Values estimated by a neural network for materials that may not exist.

With ML-r²SCAN, we obtain for NiFe2CrO6 (space group R3) an incompressibility of 211 GPa. Calculations on Zr-site Nb in Pb2ZrTiO6 (space group R3m) with ML-r2SCAN with HSE06 band edges (remark: further charges may be stable) yield a (+1/0) level relative to the valence band maximum of 3.27 eV. Calculations on CsTi3N4 (space group R-3m) with ML-r2SCAN, quasi-harmonic to first order yield a mean linear thermal expansion coefficient at 300 K from r2SCAN of 11.6 ppm/°C. With ML-r²SCAN, we obtain for the (01-18) surface of NiGe64 (space group R-3m) a surface energy γ of 1.10 J m-2. With ML-r²SCAN, we obtain for Mg5Al3Pd12Pt6Au (space group P63/mmc) a plasma energy of 3.79 eV. Calculations on a Pt vacancy in SrPt2S3 (space group P41212) (in the growth regime where the defect forms most readily) with ML-r2SCAN with HSE06 band edges (remark: further charges may be stable) yield a formation energy with the Fermi level at midgap of 0.89 eV. With ML-r2SCAN+rVV10, we obtain for bilayer CuC2S2O6F6 (remark: this method failed a lab check) a work of adhesion (W_ad) of 0.162 J m-2. With ML-HSE, we obtain for Zr2As2Se6 (space group R-3) a heat of formation of -0.89 eV/atom. With ML-r2SCAN+rVV10, we obtain for La4BiS3 (space group Pmmm) a predicted band gap of 0.00 eV. Calculations on I-42d SiO2(110) on Pm-3m TlCl(110) with ML-r2SCAN+rVV10 with HSE06 band edges yield a valence band discontinuity ΔE_v (positive if higher in the film) of -2.86 eV. Calculations on Cd in Ni at 600 K with ML-r²SCAN yield a grain boundary segregation free energy of -0.73 eV. With ML-r2SCAN+rVV10, we obtain for monolayer PdSe2 on Ag(111) an ideal work of separation (unrelaxed) of 0.99 J m-2. With ML-r2SCAN+rVV10, we obtain for Fm-3m HfN(100) on I-42d ZnGeAs2(100) (remark: this method failed a lab check) an ideal work of separation (W_sep) of 1.66 J m-2. With ML-r2SCAN+U, we obtain for NaCoGaF6 (space group P-3m1) a shear modulus of 25.6 GPa. Calculations on the (010) surface of YFeBiMoAs4 (space group Cmmm) with ML-GGA-PBEsol yield an E_vac − E_F of 4.31 eV. With ML-r²SCAN, we obtain for amorphous Si–Al–O–N (35.1 at.% Si, 3.5 at.% Al, 33.8 at.% O and 27.7 at.% N) (remark: a learned potential made the glass) a static relative permittivity of 6.25. Calculations on a film of Pd5B2 (100) [C2/c] on Ge (110) [Fd-3m] with ML-r2SCAN+rVV10 (remark: this method failed a lab check) yield an ideal work of separation (W_sep) of 2.52 J m-2. With ML-r2SCAN+rVV10, we obtain for RuPoBr6 (space group P1) a predicted band gap of 0.72 eV. With ML-r²SCAN, we obtain for a neutral Se vacancy in Ti8Te4IrPd3Se12 (space group P2) (Se-rich) a ΔE_f of 2.59 eV. Calculations on Sc6Si3Ge3Ru4 (space group I41/amd) with ML-r²SCAN yield a heat of formation of -0.92 eV/atom. With ML-r2SCAN+rVV10, we obtain for the (100) surface of Rb2Sr3Ti4O11(OH)2 (space group Fmm2) an ionization potential of 3.23 eV. Calculations on the AlAs–Ge0.9375Sn0.0625 heterointerface grown on GaAs(001) with ML-HSE06 with spin–orbit coupling (remark: this method failed a lab check) yield a valence band discontinuity ΔE_v (positive if higher in the first layer) of -1.38 eV. Calculations on the (2-1-13) surface of CsNaGa2H8 (space group R-3) with ML-r²SCAN yield a surface energy γ of 0.10 J m-2. Calculations on C6H4ClIO2S (space group P21/c) with ML-HSE yield a predicted band gap of 3.82 eV.